Surrogate-model predictions

ML-predicted r2SCAN+rVV10 predicts that tetragonal MoSi<sub>2</sub>(001) covered by tetragonal NbP(101) has a work of separation of 3 J/m². ML-predicted r2SCAN+rVV10 gives cubic BaO(100) covered by trigonal NiTe<sub>2</sub>(0001) (remark: this method failed a lab check: work of separation) a work of separation of 0.4 J/m². ML-predicted r2SCAN+rVV10 predicts that hexagonal Ta<sub>2</sub>AlC(0001) covered by orthorhombic CoB(001) has a work of separation of 6.6 J/m². ML-predicted r2SCAN+rVV10 gives a film of Li(110) on TiO<sub>2</sub>(110) (rutile type) (remark: this method failed a lab check: a work of adhesion's change between two substrates) a work of separation of 2.4 J/m². ML-predicted r2SCAN+rVV10 gives rock-salt CdO(100) covered by tetragonal FePt(101) (remark: this method failed a lab check: work of separation) a work of separation of 1.3 J/m². ML-predicted r2SCAN+rVV10 gives a film of CoAl(110) on rock salt-type SrO(001) (remark: this method failed a lab check: a work of adhesion's change between two substrates) a work of separation of 0.9 J/m². ML-predicted r2SCAN+rVV10 predicts that tetragonal TiAl<sub>3</sub>(001) covered by tetragonal ZrAl<sub>3</sub>(001) has a work of separation of 4.3 J/m². ML-predicted r2SCAN+rVV10 gives a film of Be(0001) on TiSi<sub>2</sub>(001) (C49 type) (remark: this method has passed no lab check, and failed one on pairs that react) a work of separation of 2.4 J/m². ML-predicted r2SCAN+rVV10 gives tetragonal Zr<sub>5</sub>Te<sub>4</sub>(110) covered by face-centered cubic Ni(100) a work of separation of 2.3 J/m². ML-predicted r2SCAN+rVV10 predicts that hexagonal TaSi<sub>2</sub>(10-10) covered by WC-type MoP(10-11) has a work of separation of 3.3 J/m². ML-predicted r2SCAN+rVV10 gives trigonal Ge<sub>2</sub>As<sub>2</sub>Te<sub>5</sub>(0001) covered by cubic CdSe(111)A a work of separation of 0.3 J/m². ML-predicted r2SCAN+rVV10 gives R-3m Sb(0001) on Pm-3m LaCd(100) a work of separation of 2 J/m². ML-predicted r2SCAN+rVV10 predicts that tetragonal RbN<sub>3</sub>(112) covered by cubic NbO(100) (remark: this method failed a lab check: work of separation) has a work of separation of 0.8 J/m². ML-predicted r2SCAN+rVV10 predicts that a film of Os(0001) on zircon-type ZrSiO<sub>4</sub>(100) (remark: this method failed a lab check: a work of adhesion's change between two substrates) has a work of separation of 0.9 J/m². ML-predicted r2SCAN+rVV10 gives monoclinic NdS<sub>2</sub>(100) covered by NaCl-type NdTe(100) (remark: this method failed a lab check: work of separation) a work of separation of 0.8 J/m². ML-predicted r2SCAN+rVV10 gives a film of Ti(0001) on Al-terminated 211 MAX-type V<sub>2</sub>AlC(0001) (remark: this method has passed no lab check, and failed one on pairs that react) a work of separation of 4.2 J/m². ML-predicted r2SCAN+rVV10 predicts that cubic HfRu(100) covered by hexagonal Zn(0001) has a work of separation of 3.7 J/m². ML-predicted r2SCAN+rVV10 predicts that cubic LiBr(110) covered by palmierite-type Sr<sub>3</sub>V<sub>2</sub>O<sub>8</sub>(01-12) has a work of separation of 0.9 J/m². ML-predicted r2SCAN+rVV10 predicts that cubic Rb<sub>2</sub>S(110) covered by tetragonal TiAl(101) (remark: this method failed a lab check: work of separation) has a work of separation of 0.9 J/m². ML-predicted r2SCAN+rVV10 predicts that orthorhombic LaRh(010) covered by fcc Pt(100) has a work of separation of 3.8 J/m². ML-predicted r2SCAN+rVV10 gives orthorhombic PtSi(011) covered by rhombohedral Ti<sub>5</sub>Al<sub>2</sub>C<sub>3</sub>(0001) a work of separation of 4 J/m². ML-predicted r2SCAN+rVV10 predicts that scheelite-type SrZnF<sub>4</sub>(001) covered by cubic YSe(100) (remark: this method failed a lab check: work of separation) has a work of separation of 0.9 J/m². ML-predicted r2SCAN+rVV10 predicts that tetragonal SrWO<sub>4</sub>(101) covered by hexagonal Ru(10-11) (remark: this method failed a lab check: work of separation) has a work of separation of 0.8 J/m². ML-predicted r2SCAN+rVV10 gives L12 ThRh<sub>3</sub>(100) covered by cubic ScPd<sub>3</sub>(111) a work of separation of 3.5 J/m². ML-predicted r2SCAN+rVV10 gives R3m BaTiO3(11-20) on Pm-3m Mg3NF3(100) a work of separation of 0.8 J/m². ML-predicted r2SCAN+rVV10 predicts that Pbam Ru5Si3(010) on Pnma Ir2Si(100) has a work of separation of 4.5 J/m². ML-predicted r2SCAN+rVV10 predicts that orthorhombic Ag<sub>2</sub>O<sub>3</sub>(010) covered by SiO<sub>2</sub>(001) [I-42d] has a work of separation of 2 J/m². ML-predicted r2SCAN+rVV10 gives tetragonal BaTe<sub>3</sub>(101) covered by rhombohedral SmSI(0001) a work of separation of 0.2 J/m². ML-predicted r2SCAN+rVV10 gives tetragonal ZnF<sub>2</sub>(101) covered by cubic CaO(100) a work of separation of 0.8 J/m². ML-predicted r2SCAN+rVV10 predicts that TaN(10-10) [P-6m2] covered by tetragonal V<sub>3</sub>B<sub>2</sub>(201) has a work of separation of 3.5 J/m². ML-predicted r2SCAN+rVV10 predicts that Pm-3m Ni3Si(111) on Im-3m Mo(110) has a work of separation of 4.8 J/m². ML-predicted r2SCAN+rVV10 gives tetragonal TlInTe<sub>2</sub>(110) covered by bcc Mo(110) (remark: this method failed a lab check: work of separation) a work of separation of 2.3 J/m².